Learned estimates of DFT results for known or invented materials.

Q: What does ML-r2SCAN+rVV10 give for trigonal Rb₂In₄Se₇ (P31c) (remark: without LO-TO splitting)?
A: The top zone-centre optical mode is 245 cm⁻¹.

Q: What does ML-r2SCAN and r2SCAN+rVV10 give for Ag3VSe4 (P-43m)?
A: The electronic contribution to the dielectric constant is 6.10.

Q: What does ML-r2SCAN meta-GGA give for Ag2MgIn2S5 (C2221)?
A: The effective mass of a hole (m*h) is 1.17 m₀.

Task: estimate the ML-r2SCAN with HSE06 band edges result for a Pt₃Pb contact to zinc selenide (110) (remark: this method failed a lab check).
Answer: barrier height ΦBn 1.14 eV

Q: What does ML-r2SCAN+rVV10 give for amorphous Ge₄₄Se₂₀S₃₆ (remark: a learned potential made the glass)?
A: The density is 3.84 g/cm³.

Task: estimate the ML-HSE06 + SOC result for In0.6875Al0.1875Ga0.125P/In0.625Ga0.375As0.8125P0.1875 on In0.375Ga0.625As(001) (remark: this method failed a lab check).
Answer: barrier height for electrons going from the first layer to the second layer -0.56 eV

Task: estimate the ML-DFT (PBEsol) result for Mn2Si4W3 (P21).
Answer: room-temperature resistivity 101 μΩ cm

Task: estimate the ML-r2SCAN+U and HSE06 result for tetragonal Nd₂NiZrO₆ (P4/mmm).
Answer: static dielectric constant ε0 50.2

Q: What does an ML model of a learned potential give for amorphous Ga₆Si₁₀Se₈₄?
A: The density is 3.87 g/cm³.

Q: What does ML-r2SCAN+rVV10 give for the ZrGeTe₄(010)/indium phosphide (110) interface (remark: this method failed a lab check)?
A: The work of separation (WoS) is 0.30 J m-2.

Q: What does ML-r2SCAN meta-GGA give for amorphous Si76Ni24 oxynitride with 44% N (remark: a learned potential made the glass)?
A: The static dielectric constant ε0 is 7.13.

Q: What does ML-r2SCAN+rVV10 give for the (1 1 1) facet of tetragonal NaMgAs (P4/nmm)?
A: The surface energy σ is 0.59 J m-2.

Q: What does ML-r2SCAN0 give for Nd3IrO7 (P21/c) (remark: without LO-TO splitting)?
A: The top zone-centre optical mode is 746 cm⁻¹.

Task: estimate the ML-r2SCAN+rVV10 result for amorphous Ge₂₈Te₁₉Se₅₃ (remark: a learned potential made the glass).
Answer: energy of formation from the elements -0.13 eV atom⁻¹

Q: What does ML-r2SCAN+rVV10 with HSE06 band edges give for the 1L-SnSe₂/platinum(111) interface (remark: this method failed a lab check)?
A: The barrier height ΦBn is 0.11 eV.

Q: What does ML-r2SCAN+rVV10 with HSE06 band edges give for calcium oxide (100) on strontium yttrium oxide (100), fit 2?
A: The barrier height for holes going from the film to the substrate is 0.12 eV.

Task: estimate the ML-r2SCAN meta-GGA result for CaRuRhB2 (I-4m2).
Answer: shear modulus of elasticity 55 GPa

Task: estimate the ML-r2SCAN+D3 result for amorphous Si₂₁As₁₁Te₆₈ (remark: a learned potential made the glass).
Answer: form. energy 0.05 eV atom⁻¹

Task: estimate the ML-DFT (PBEsol) result for orthorhombic La₇Y₈Sc₈Nb (Cmcm).
Answer: K0 39.2 GPa

Task: estimate the ML-r2SCAN meta-GGA result for orthorhombic Cu₄O (Pma2) (remark: without LO-TO splitting).
Answer: top zone-centre optical mode 537 cm⁻¹

Q: What does ML-r2SCAN+rVV10 give for amorphous Ge30Ag9Bi61 (remark: a learned potential made the glass)?
A: The modulus of elasticity in tension is 34.7 GPa.

Q: What does ML-r2SCAN+rVV10 with HSE06 band edges give for Re(0001) on HfO2(210) (polar orthorhombic hafnia structure)?
A: The barrier height ΦBn is 2.53 eV.

Q: What does ML-r2SCAN meta-GGA give for monoclinic Sr₃HgH₂Cl₄F₂ (P2/m)?
A: The K0 is 37.6 GPa.

Task: estimate the ML-r2SCAN meta-GGA result for monoclinic C₅H₃BrOS (P2₁/c) (at 300 K).
Answer: isotopically pure lattice thermal conductivity 1.35 W/m-K

Q: What does ML-r2SCAN+rVV10 give for amorphous (La₂O₃)₀.₉₂(B₂O₃)₀.₀₈ (remark: a learned potential made the glass)?
A: The density is 6.09 g/cm³.

Q: What does ML-r2SCAN+U give for triclinic ZnCoGe₂O₆ (P1̄) (remark: without LO-TO splitting)?
A: The top zone-centre optical mode is 833 cm⁻¹.

Q: What does ML-HSE06 + SOC give for the In₀.₃₇₅Al₀.₅₆₂₅Ga₀.₀₆₂₅P/Zn₀.₂₅Mg₀.₇₅S₀.₈₇₅Te₀.₁₂₅ interface on InP(110) (remark: this method failed a lab check)?
A: The barrier height for electrons going from the first layer to the second layer is 0.18 eV.

Task: estimate the ML-r2SCAN meta-GGA result for ScNbNi4Sn4W2 (F-43m).
Answer: ion-clamped dielectric constant (r²SCAN) 24.2

Q: What does ML-r2SCAN meta-GGA give for a dilute solid solution of rhodium in fcc elemental silver?
A: The solution enthalpy referenced to the pure solute element is 0.75 eV.

Task: estimate the ML model of a dielectric-dependent hybrid + SOC result for SrSn0.75Ge0.25O3/PbHfO3 on KTa0.75Sb0.25O3(001) (remark: this method failed a lab check).
Answer: barrier height for electrons going from the first layer to the second layer 0.37 eV

Q: What does ML-r2SCAN+rVV10 give for the CaCd₂P₂(101̄1)/cobalt monoboride (110) interface (remark: this method failed a lab check)?
A: The work of separation (WoS) is 1.88 J m-2.

Q: What does ML-r2SCAN+rVV10 give for amorphous 65.6SnO₂·21.9GeO₂·8.3SiO₂·4.2In₂O₃ (remark: a learned potential made the glass)?
A: The energy of formation from the elements is -1.80 eV atom⁻¹.